Machine-learning estimates, not calculations

formula	functional	remark	result
Immm Rb2PtS2(001) on R-3m Sb2Te3(0001)	ML-predicted r²SCAN+rVV10	-	separation work 0.3 J/m^2
antifluorite dirhodium phosphide (100)/rhombohedral Bi₄Te₃ (101̄1) interface	ML-predicted r²SCAN+rVV10	this method failed a lab check: work of separation	separation work 2.8 J/m^2
aluminum (111)/rhenium diboride (101̄0) stack	ML-predicted r²SCAN+rVV10	this method has passed no lab check, and failed one on pairs that react	ideal work of separation (W_sep) 3.5 J/m^2
lead (111)/yttrium orthovanadate (110) stack	ML-predicted r²SCAN+rVV10	this method failed a lab check: a work of adhesion's change between two substrates	ideal work of separation (W_sep) 0.4 J/m^2
cubic Ta₃Al₂C (100)/hexagonal tantalum diboride (101̄2) interface	ML-predicted r²SCAN+rVV10	-	separation work 4.4 J/m^2
cubic rubidium oxide (111)/cubic indium antimonide (111)A interface	ML-predicted r²SCAN+rVV10	-	separation work 0.9 J/m^2
trigonal dititanium oxide (101̄0)/half-Heusler yttrium platinum antimonide (100) interface	ML-predicted r²SCAN+rVV10	this method failed a lab check: work of separation	separation work 3.2 J/m^2
hexagonal Hf₃Al₃C₅ (0001)/anosovite-type tantalum(V) nitride (110) interface	ML-predicted r²SCAN+rVV10	this method failed a lab check: work of separation	separation work 2.5 J/m^2
hexagonal PtSn (101̄1)/hexagonal vanadium diboride (101̄2) interface	ML-predicted r²SCAN+rVV10	-	separation work 3.1 J/m^2
bct indium (001)/wurtz-stannite Cu₂MgSiSe₄ (010) interface	ML-predicted r²SCAN+rVV10	this method failed a lab check: work of separation	separation work 0.4 J/m^2
P6422 TaSi2(0001) on P21 Te2O5(10-1)	ML-predicted r²SCAN+rVV10	this method failed a lab check: work of separation	separation work 3.1 J/m^2
hexagonal yttrium disilicide (112̄0)/trigonal silver subfluoride (101̄0) interface	ML-predicted r²SCAN+rVV10	-	separation work 1.8 J/m^2
orthorhombic AuSn₄ (001)/cubic ceria (111) interface	ML-predicted r²SCAN+rVV10	this method failed a lab check: work of separation	separation work 0.9 J/m^2
aluminum (001)/ε-TaN-type tantalum nitride (101̄1) stack	ML-predicted r²SCAN+rVV10	this method has passed no lab check, and failed one on pairs that react	ideal work of separation (W_sep) 2.6 J/m^2
tetragonal tin (101)/trigonal Ni₂In₃ (0001) interface	ML-predicted r²SCAN+rVV10	-	separation work 1.5 J/m^2
strontium (111)/hafnium carbide (001) stack	ML-predicted r²SCAN+rVV10	this method has passed no lab check, and failed one on pairs that react	ideal work of separation (W_sep) 1.3 J/m^2
P-6m2 MoP(10-10) on I41/amd YVO4(110)	ML-predicted r²SCAN+rVV10	this method failed a lab check: work of separation	separation work 0.7 J/m^2
cubic HfRu (110)/hexagonal tantalum diboride (101̄1) interface	ML-predicted r²SCAN+rVV10	-	separation work 3.7 J/m^2
RuAl(110) on SiO2(110) (rutile structure)	ML-predicted r²SCAN+rVV10	this method failed a lab check: a work of adhesion's change between two substrates	ideal work of separation (W_sep) 1 J/m^2
hexagonal LaCu₂ (101̄1)/orthorhombic iridium monosilicide (101) interface	ML-predicted r²SCAN+rVV10	-	separation work 2.8 J/m^2
Fm-3m CoSi2(111) on Pm-3m Cu3Au(110)	ML-predicted r²SCAN+rVV10	-	separation work 2.8 J/m^2
cubic LaNi₂ (111)/tantalum nitride (112̄0) (P6̄m2) interface	ML-predicted r²SCAN+rVV10	-	separation work 3.5 J/m^2
monoclinic Pt₃Si (111̄)/trigonal silica (101̄0) interface	ML-predicted r²SCAN+rVV10	this method failed a lab check: work of separation	separation work 2.3 J/m^2
cobalt (0001)/strontium oxide (001) stack	ML-predicted r²SCAN+rVV10	this method failed a lab check: a work of adhesion's change between two substrates	ideal work of separation (W_sep) 1 J/m^2
ruthenium (0001)/zirconium disilicide (001) stack	ML-predicted r²SCAN+rVV10	this method has passed no lab check, and failed one on pairs that react	ideal work of separation (W_sep) 4.3 J/m^2
orthorhombic TaVO₅ (101)/tetragonal tin dioxide (101) interface	ML-predicted r²SCAN+rVV10	-	separation work 1.4 J/m^2
orthorhombic nickel monosilicide (001)/orthorhombic SrN₆ (011) interface	ML-predicted r²SCAN+rVV10	this method failed a lab check: work of separation	separation work 0.7 J/m^2
orthorhombic lanthanum lutetium oxide (100)/rhombohedral perovskite cesium germanium iodide (112̄0) interface	ML-predicted r²SCAN+rVV10	-	separation work 0.5 J/m^2
trigonal SrZn₂P₂ (0001)/tetragonal cadmium diarsenide (100) interface	ML-predicted r²SCAN+rVV10	-	separation work 0.6 J/m^2
cubic rhodium silicide (110)/tetragonal cadmium tin phosphide (110) interface	ML-predicted r²SCAN+rVV10	this method failed a lab check: work of separation	separation work 1.6 J/m^2
cubic yttrium dititanate (110)/scheelite zirconium germanate (001) interface	ML-predicted r²SCAN+rVV10	-	separation work 0.9 J/m^2
tungsten (110)/C49-type titanium disilicide (111) stack	ML-predicted r²SCAN+rVV10	this method has passed no lab check, and failed one on pairs that react	ideal work of separation (W_sep) 4.3 J/m^2